{"compound": "CaHCl(001) (P4/nmm) on top of MoO₃(100) (Pnma)", "method": "ML-r2SCAN+rVV10", "remark": "this method failed a lab check", "work of separation [J/m²]": 0.15}
{"compound": "YSi₂(112̄0) (P6/mmm) on top of CuI(110) (F4̄3m)", "method": "ML-r2SCAN+rVV10", "remark": "this method failed a lab check", "work of separation [J/m²]": 0.65}
{"compound": "Fm-3m K2O(110) on Pca21 HfO2(110)", "method": "ML-r2SCAN+rVV10", "remark": "this method failed a lab check", "work of separation [J/m²]": 2.08}
{"compound": "Au(110) (Fm3̄m) on top of WSi₂(101) (I4/mmm), fit 4", "method": "ML-r2SCAN+rVV10", "remark": "this method failed a lab check", "work of separation [J/m²]": 2.77}
{"compound": "CdS(110) (F4̄3m) on top of Cu₂HgSiS₄(010) (Pmn2₁)", "method": "ML-r2SCAN+rVV10", "remark": "this method failed a lab check", "work of separation [J/m²]": 0.47}
{"compound": "LiCl(100) (Fm3̄m) on top of RbCl(100) (Fm3̄m)", "method": "ML-r2SCAN+rVV10", "remark": "this method failed a lab check", "work of separation [J/m²]": 0.20}
{"compound": "HfB₂(0001) (P6/mmm) on top of Cu₃Ge(100) (Pmmn)", "method": "ML-r2SCAN+rVV10", "remark": "this method failed a lab check", "work of separation [J/m²]": 4.12}
{"compound": "Nb₃Ge(100) (Pm3̄n) on top of TiPtGe(110) (F4̄3m)", "method": "ML-r2SCAN+rVV10", "remark": "this method failed a lab check", "work of separation [J/m²]": 3.72}
{"compound": "BaO₂H₂(001) (P2₁/c) on top of AgCd₂GaS₄(010) (Pmn2₁)", "method": "ML-r2SCAN+rVV10", "remark": "this method failed a lab check", "work of separation [J/m²]": 0.69}
{"compound": "Pb(110) (Fm3̄m) on top of RbNdSe₂(0001) (R3̄m)", "method": "ML-r2SCAN+rVV10", "remark": "this method failed a lab check", "work of separation [J/m²]": 0.24}
{"compound": "Ba₂PbO₄(110) (I4/mmm) on top of MnPS₃(001) (C2/m)", "method": "ML-r2SCAN+rVV10", "remark": "this method failed a lab check", "work of separation [J/m²]": 0.31}
{"compound": "P-3m1 MgI2(0001) on P63mc ZnO(10-10)", "method": "ML-r2SCAN+rVV10", "remark": "this method failed a lab check", "work of separation [J/m²]": 0.36}
{"compound": "Ca₄As₂O(001) (I4/mmm) on top of CdO(100) (Fm3̄m)", "method": "ML-r2SCAN+rVV10", "remark": "this method failed a lab check", "work of separation [J/m²]": 1.14}
{"compound": "LiOH(001) (P4/nmm) on top of AlN(101̄0) (P6₃mc)", "method": "ML-r2SCAN+rVV10", "remark": "this method failed a lab check", "work of separation [J/m²]": 1.13}
{"compound": "RuAl(100) (Pm3̄m) on top of Ba₂PbO₄(112) (I4/mmm), fit 3", "method": "ML-r2SCAN+rVV10", "remark": "this method failed a lab check", "work of separation [J/m²]": 2.84}
{"compound": "LaAsTe(101) (Pnma) on top of LiCoO₂(101̄4) (R3̄m)", "method": "ML-r2SCAN+rVV10", "remark": "this method failed a lab check", "work of separation [J/m²]": 0.81}
{"compound": "Zr₂Ni(110) (I4/mcm) on top of HfSe₂(0001) (P3̄m1)", "method": "ML-r2SCAN+rVV10", "remark": "this method failed a lab check", "work of separation [J/m²]": 1.79}
{"compound": "Sn(101) (I4₁/amd) on top of Ba₂Nb₅O₉(001) (P4/mmm)", "method": "ML-r2SCAN+rVV10", "remark": "this method failed a lab check", "work of separation [J/m²]": 0.98}
{"compound": "Ge₂ON₂(110) (Cmc2₁) on top of LaYO₃(110) (Pnma)", "method": "ML-r2SCAN+rVV10", "remark": "this method failed a lab check", "work of separation [J/m²]": 2.11}
{"compound": "I4/mmm Bi2O2Se(103) on P42/nmc ZrO2(100)", "method": "ML-r2SCAN+rVV10", "remark": "this method failed a lab check", "work of separation [J/m²]": 1.26}
{"compound": "LaGaO₃(110) (Pnma) on top of ZnSe(110) (F4̄3m)", "method": "ML-r2SCAN+rVV10", "remark": "this method failed a lab check", "work of separation [J/m²]": 1.10}
{"compound": "AlAs(110) (F4̄3m) on top of CuS₂(100) (Pa3̄)", "method": "ML-r2SCAN+rVV10", "remark": "this method failed a lab check", "work of separation [J/m²]": 0.85}
{"compound": "Sm₂O₂S(011̄1) (P3̄m1) on top of Ba₂TiO₄(001) (P2₁/c)", "method": "ML-r2SCAN+rVV10", "remark": "this method failed a lab check", "work of separation [J/m²]": 0.71}
{"compound": "Fe(100) (Im3̄m) on top of BAs(110) (F4̄3m)", "method": "ML-r2SCAN+rVV10", "remark": "this method failed a lab check", "work of separation [J/m²]": 2.41}
{"compound": "P3121 Te(10-10) on Pnnm PtGe2(110), fit 3", "method": "ML-r2SCAN+rVV10", "remark": "this method failed a lab check", "work of separation [J/m²]": 0.81}
{"compound": "Y₃TaO₇(010) (C222₁) on top of MnTe(101̄0) (P6₃/mmc)", "method": "ML-r2SCAN+rVV10", "remark": "this method failed a lab check", "work of separation [J/m²]": 0.77}
{"compound": "Sr₂Nb₂O₇(010) (Cmc2₁) on top of CaPtF₆(112̄0) (R3̄)", "method": "ML-r2SCAN+rVV10", "remark": "this method failed a lab check", "work of separation [J/m²]": 0.65}
{"compound": "Ba₅Ta₄O₁₅(0001) (P3̄m1) on top of SnO₂(100) (P4₂/mnm)", "method": "ML-r2SCAN+rVV10", "remark": "this method failed a lab check", "work of separation [J/m²]": 0.39}
{"compound": "Fm-3m TaC(100) on P63mc AlN(10-10), fit 2", "method": "ML-r2SCAN+rVV10", "remark": "this method failed a lab check", "work of separation [J/m²]": 1.62}
{"compound": "Ti₃AlC₂(0001) (P6₃/mmc) on top of Nb₂Se₉(001) (P1̄)", "method": "ML-r2SCAN+rVV10", "remark": "this method failed a lab check", "work of separation [J/m²]": 4.11}
{"compound": "TmTl(100) (Pm3̄m) on top of Ag₃PS₄(100) (Pmn2₁)", "method": "ML-r2SCAN+rVV10", "remark": "this method failed a lab check", "work of separation [J/m²]": 3.47}
{"compound": "MoP(101̄0) (P6̄m2) on top of BaGeO₃(001) (P2₁2₁2₁)", "method": "ML-r2SCAN+rVV10", "remark": "this method failed a lab check", "work of separation [J/m²]": 0.72}